A fitted model's guesses:

When tetragonal KNa5Te3 (P4_2/mnm) is calculated with ML-r2SCAN+rVV10 shifted to the HSE06 gap, the predicted absorption edge offset above Eg is 0.097 eV.
We ran ML-r2SCAN+rVV10 shifted to the HSE06 gap on orthorhombic CsNa2BSe3 (Pmmn) and found that its theoretical maximum power conversion efficiency of a 0.5 μm thick solar cell from direct absorption is 1.3 %.
We ran ML-DFT (r2SCAN) on Ti9Al13Zn2Ag2Ru10 (Immm) and found that its cohesive energy of the solid is 5.08 eV atom⁻¹.
We ran ML-hybrid DFT (HSE06) on a (1 0 0) slab of monoclinic La2OS2 (P2_1/c) (from the bulk band edges) and found that its EA is 1.83 eV.
We ran ML-DFT (r2SCAN) on Li3SrGaSe4 (Pca21) (at 300 K) and found that its four-phonon scattering as a percentage of all scattering of heat-carrying phonons is 10.4.
When trigonal rubidium chromate (P-3m1) is calculated with ML-r2SCAN+U, the net spin moment is 0.000 Bohr magnetons per atom.
We ran ML-r2SCAN+rVV10 on amorphous Hf59La21Pt10Si10 oxide (remark: a learned potential made the glass) and found that its avg. CN of cations is 6.14.
We ran ML-r2SCAN+D4 on C18H21O6P (P1) and found that its net spin moment is 0.001 Bohr magnetons per atom.
When tetragonal LiPPd2O4 (P4/nmm) is calculated with ML-DFT (r2SCAN), the electronic polarizability αe is 13.3 Å³ per formula unit.
We ran ML-DFT (r2SCAN) on Er4Rh3P8 (P-4m2) and found that its C_abs/V of a small sphere in water (400–700 nm) is 17.3 μm²/μm³.
We ran ML-DFT (r2SCAN) on tetragonal Ca2Ni4Rh3Ge (P-4m2) and found that its magnetization is 0.200 T.
We ran ML-DFT (r2SCAN) on tetragonal Sr2CaIn4Pd3 (P-4m2) and found that its density ρ is 6.46 g/cm³.
When cubic Ba2MgRuO6 (Fm-3m) is calculated with ML-DFT (r2SCAN), the spin polarisation P(EF) is 98 %.
When Sc3In2 (C2/m) is calculated with ML-DFT (r2SCAN), the worst-axis ρ0λ is 39.6 ×10⁻¹⁶ Ω m².
When triclinic C38H34Ni2Sb2Ca (P-1) is calculated with ML-r2SCAN+rVV10, the CB1–CB2 separation is 0.16 eV.
When orthorhombic K3InBi2 (Ibam) is calculated with ML-r2SCAN+rVV10 shifted to the HSE06 gap, the theoretical maximum power conversion efficiency of a 0.5 μm thick solar cell from direct absorption is 17.5 %.